Machine-learning estimates, not calculations

Compound & Method & Remark & Ideal work of separation [J/m^2] \\
\hline
Fm-3m Ag(110) on P63/mcm Y5Ge3(0001) & ML-r2SCAN+rVV10 & - & 2.38 \\
cubic LuMg(111) grown on orthorhombic GeSe(100) & ML-r2SCAN+rVV10 & this method failed a lab check: work of separation & 2.65 \\
P-6m2 InSe(0001) on P-3m1 MgAl2C2(0001) & ML-r2SCAN+rVV10 & - & 0.38 \\
D022 NbGa$_3$(001) grown on cubic ZnAl$_2$O$_4$(100) & ML-r2SCAN+rVV10 & this method failed a lab check: work of separation & 1.4 \\
cubic HfW$_2$(111) grown on cubic Ir(110) & ML-r2SCAN+rVV10 & - & 6.22 \\
tetragonal TiAl$_3$(112) grown on orthorhombic Ta$_3$I$_7$(001) & ML-r2SCAN+rVV10 & this method failed a lab check: work of separation & 0.48 \\
P-3m1 Cs2PtC2(11-20) on P21 Te2O5(001) & ML-r2SCAN+rVV10 & - & 1.18 \\
hexagonal TaSi$_2$(10-10) grown on cubic KBr(110) & ML-r2SCAN+rVV10 & this method failed a lab check: work of separation & 0.97 \\
P63mc MoN(10-11) on P4/mmm FePt(100) & ML-r2SCAN+rVV10 & - & 4.51 \\
orthorhombic V$_3$B$_4$(110) grown on rhombohedral Bi$_2$Te$_3$(0001) & ML-r2SCAN+rVV10 & this method failed a lab check: work of separation & 1.15 \\
tetragonal W$_5$Si$_3$(110) grown on cubic Mo$_3$Si(110) & ML-r2SCAN+rVV10 & - & 5.23 \\
rhombohedral LiPb(10-11) grown on rutile RuO$_2$(110) & ML-r2SCAN+rVV10 & - & 2.39 \\
cubic PrB$_6$(111) grown on cubic TmAu(111) & ML-r2SCAN+rVV10 & - & 2.1 \\
R-3m Bi(0001) on R-3m KLaTe2(0001) & ML-r2SCAN+rVV10 & this method failed a lab check: work of separation & 0.25 \\
rhombohedral MgTiO$_3$(01-12) grown on cubic ZrO$_2$(110) & ML-r2SCAN+rVV10 & - & 2.09 \\
cubic NiAl(111) grown on tetragonal YB$_4$(100) & ML-r2SCAN+rVV10 & - & 3.23 \\
P4/mmm CuAu(101) on R-3m KErS2(10-11) & ML-r2SCAN+rVV10 & this method failed a lab check: work of separation & 0.81 \\
Fm-3m Ba2MgWO6(100) on F-43m GaP(100) & ML-r2SCAN+rVV10 & - & 1.54 \\
tetragonal CrO$_2$(110) grown on tetragonal CdZnTe$_2$(112) [zincblende (110)] & ML-r2SCAN+rVV10 & this method failed a lab check: work of separation & 0.98 \\
Heusler Co$_2$FeGa(100) grown on cubic V$_3$Si(100) & ML-r2SCAN+rVV10 & - & 4.56 \\
P4132 Nb3Al2C(100) on P41212 SiO2(001) & ML-r2SCAN+rVV10 & this method failed a lab check: work of separation & 2.67 \\
P6/mmm TaB2(10-11) on Pnma BaH2(100) & ML-r2SCAN+rVV10 & this method failed a lab check: work of separation & 1.68 \\
tetragonal TiSb$_2$(112) grown on rhombohedral B$_{13}$C$_2$(0001) & ML-r2SCAN+rVV10 & - & 2.68 \\
tetragonal CrO$_2$(101) grown on rhombohedral NaTmS$_2$(10-14) & ML-r2SCAN+rVV10 & this method failed a lab check: work of separation & 1.06 \\